Learned estimates of DFT results for real and hypothetical materials

* InNi2Zr2Sb (space group I-42d, No. 122): ML-r²SCAN+rVV10 formation enthalpy -0.72 eV per atom
* Tl2Y3 (space group P42/mnm, No. 136): ML-r2SCAN formation enthalpy -0.46 eV per atom
* PuCaNa2Se4 (space group P2/m, No. 10): ML-r²SCAN+rVV10 formation enthalpy -1.74 eV per atom
* Nb2SiSnBiTe2 (space group Cmmm): ML-r2SCAN formation enthalpy -0.39 eV per atom